Predictions of a model fitted to DFT for possibly hypothetical materials (not calculations).

Formula & Symmetry & System & Theory & Remark & Result \\
\hline
Zr5Zn2C3 & R-3m & neutral Zn vacancy, Zn-rich & ML-r2SCAN & - & defect formation energy 1.61 eV \\
Ba9Sr3Ag4N4 & Pm & - & ML-r2SCAN & - & average linear thermal expansivity at T = 300 K 16.9 ×10⁻⁶ K⁻¹ \\
Ta₇₆Ir₂₄ metallic glass & - & - & ML-r2SCAN & a learned potential made the glass; the modulus is about 15% above a fully relaxed glass's & Young's modulus 169 GPa \\
a-Ge₄₆P₁₃Se₂₂S₁₉ & - & - & ML-r²SCAN with HSE06's shift & a learned potential made the glass; this method failed a lab check & estimated optical band gap Eg from the Tauc plot 0.74 eV \\